Q: What does ML-DFT (r2SCAN) give for La6IrIn2 [P-62m]?
A: The bulk modulus B is 42.6 GPa.

Task: estimate the ML-DFT (r2SCAN) result for Ba6Pd2P [Pnnm].
Answer: bulk modulus B 14.9 GPa